# Properties predicted by machine learning for real and hypothetical materials

2L-TiSe2 by ML-r2SCAN+rVV10 (remark: this method failed a lab check) -> work of adhesion (Wad) 0.33 J/m²